Estimates, from a fitted model

// NdB6.19S0.01: ML-estimated work function is 3.81 eV